Surrogate-model predictions

ML-predicted r²SCAN+rVV10 run on Pt(001) on TiSi-ended Ti5Si3(0001) (Mn5Si3 structure) (remark: this method has passed no lab check, and failed one on pairs that react) finished: work of separation = 5 J/m^2
ML-predicted r²SCAN+rVV10 run on hexagonal TaB₂ (10-12) on a trigonal SnS₂ (0001) substrate (remark: this method failed a lab check: work of separation) finished: work of separation = 2.13 J/m^2
ML-predicted r²SCAN+rVV10 run on C2/c LaNbO4(010) on I41/amd LuPO4(110) finished: work of separation = 1.05 J/m^2
ML-predicted r²SCAN+rVV10 run on cubic Fe (100) on an orthorhombic Y₃TaO₇ (010) substrate (remark: this method failed a lab check: work of separation) finished: work of separation = 0.75 J/m^2